ML-r2SCAN gives CaMn3Ge2 (space group P6_3/mmc, no. 194) a shear-wave speed c_s of 2.59 km/s.